ML estimates for real and hypothetical materials.

orthorhombic Ru4Ni intermetallic in Immm by ML-DFT (r2SCAN) → energy of the lowest-lying plasmon 10.2 eV
POF3 in Cmcm by ML-r2SCAN+rVV10 shifted to the HSE06 gap → index of refraction at 589 nm 1.42